# Neural-network predictions for materials that may not exist (not first-principles results)

Compound	Symmetry	System	Method	Ionisation energy [eV]
CdAu2F8	P21/c	(011) surface, from the bulk band edges	ML-HSE06	10.59
LaTi3O6	C2/m	(11-1) surface, from the bulk band edges	ML-r2SCAN+U	3.64